All values below are estimates from a machine-learned model of what the named method would give, not calculations or measurements. Some random noise has been added.

Using ML-estimated DFT-HSE06, we find that the interstitial binding energy (relative to the existing neutral cluster and a distant neutral interstitial, positive if bound) for a dopant-vacancy complex of composition Se3V in Si after capturing one Sc atom in an interstitial position is 2.0 eV.
Note that the ML-estimated DFT-HSE06 binding energy (positive if they attract) (between neutral defects) for the yttrium-ruthenium pair (Y_Ge–Ru_Ge) in zincblende SiGe (ordered mixed crystal) is 1.2 eV.
We consider the complex formed when an interstitial Hf atom joins a complex of one vacancy and four Bi on adjoining lattice sites in Ge (remark: all defects neutral), for which the ML-estimated DFT-HSE06 binding energy of the added interstitial is 0.82 eV.
Note that the ML-estimated DFT-HSE06 E_bind for neutral defects (positive = bound) for a defect pair of nickel on a lattice site and sulfur on a lattice site in Ge (germanium) is 2.00 eV.
The ML-estimated DFT-HSE06 overall binding energy for a monovacancy with one Zn and three In substituted in its first shell in silicon (remark: all defects neutral) is 7.0 eV.
Result for the Si-O pair ($\mathrm{Si_{Ge}}$–$\mathrm{O_{i}}$) in diamond-cubic Ge (Fd$\bar{3}$m, No. 227), ML-estimated DFT-HSE06 level, association energy (isolated defects minus complex) for neutral pair from neutral constituents: about 1.0 eV.
Within the ML-estimated DFT-HSE06 approximation, the pairing energy (isolated defects minus complex) for neutral defects for a substitutional In impurity paired with a H interstitial in Ge takes the value 1.5 eV.
For reference, the ML-estimated DFT-HSE06 binding energy (positive if they attract) (between neutral defects) for Ni_Si–Nb_i in zinc-blende Si0.5Ge0.5 (an ordered alloy) is 2.4 eV.
With ML-estimated DFT-HSE06, the association energy (isolated defects minus complex) for neutral pair from neutral constituents for a zinc–nickel defect pair (Zn_Ge–Ni_Ge) in Ge is 0.07 eV.
Modelling a vacant site bordered by two B and one S in substitutional positions in diamond-cubic Ge (Fd-3m, #227) with ML-estimated DFT-HSE06, one finds that the cluster binding energy (isolated neutral vacancy and dopants minus the neutral cluster) is 2.4 eV.
Evaluating the binding energy E_b (neutral pair from neutral constituents, positive if bound) for a tantalum–gold defect pair (Ta_{Si}–Au_{i}) in diamond cubic Si (No. 227) with ML-estimated DFT-HSE06 gives 3.6 eV.
The ML-estimated DFT-HSE06 number for the binding energy of the complex for neutral defects (positive means attraction) of Li on Ge's site next to interstitial Cr in diamond-cubic Ge (Fd-3m) is about 2.2 eV.
The ML-estimated DFT-HSE06 number for the binding energy (positive if they attract) (between neutral defects) of Ca on Si's site next to interstitial Ru in zinc-blende SiGe (F-43m, an ordered alloy) is 2.2 eV.
As for an extra N atom between lattice sites bound to the TeV cluster in diamond-cubic germanium (Fd-3m, cubic), the sequential binding energy (energy with which the preformed neutral cluster holds one further neutral interstitial) with ML-estimated DFT-HSE06 comes out at 3.0 eV.
The binding energy (positive if they attract) (between neutral defects) for Br on Ge's site next to Cr on Ge's site in diamond-cubic Ge (Fd-3m), according to ML-estimated DFT-HSE06, is 1.4 eV.
